ML-r²SCAN+rVV10 with HSE06 band edges predicts that Fm-3m ScSb(100) on R-3m CuRhO2(10-11) (remark: this method failed a lab check) has a Schottky barrier height for electrons of 1.0 eV.
ML-r²SCAN+rVV10 with HSE06 band edges predicts that the R-3m PdCoO2(0001)/F-43m GaAs(110) interface (remark: this method failed a lab check) has a Schottky barrier height for electrons of 0.7 eV.
ML-r²SCAN+rVV10 with HSE06 band edges predicts that the I4/mmm In(101)/Pbcn CaB2O4(001) interface (remark: this method failed a lab check) has a Schottky barrier height for electrons of 2.9 eV.
ML-r²SCAN+rVV10 with HSE06 band edges predicts that the Fm-3m La(100)/Fm-3m AgCl(100) interface (remark: this method failed a lab check) has a Schottky barrier height for electrons of 0.2 eV.